Sn<sub>3</sub>NbSe<sub>8</sub> [C2/m]
functional: ML-r2SCAN+rVV10
speed of sound (longitudinal): 3.10 km s⁻¹

Sr3Rh2MoO9 [P63/mmc]
functional: ML-DFT-r2SCAN
speed of sound (longitudinal): 6.13 km s⁻¹

WVO4 [Cmmm]
functional: ML-DFT-r2SCAN
speed of sound (longitudinal): 7.01 km s⁻¹

RuMo<sub>4</sub> [Cccm]
functional: ML-DFT-r2SCAN
speed of sound (longitudinal): 6.47 km s⁻¹

Sn<sub>2</sub>Cu<sub>4</sub>Zn<sub>3</sub>Ga [P-4m2]
functional: ML-DFT-r2SCAN
speed of sound (longitudinal): 4.23 km s⁻¹

DyAgIn<sub>2</sub> [P4/mmm]
functional: ML-DFT-r2SCAN
speed of sound (longitudinal): 3.61 km s⁻¹

Nb<sub>3</sub>Ni<sub>8</sub>Ir<sub>9</sub>Au<sub>4</sub> [P312]
functional: ML-DFT-r2SCAN
speed of sound (longitudinal): 4.76 km s⁻¹

NaCuNb<sub>2</sub>S<sub>4</sub> [P-3m1]
functional: ML-DFT-r2SCAN
speed of sound (longitudinal): 5.76 km s⁻¹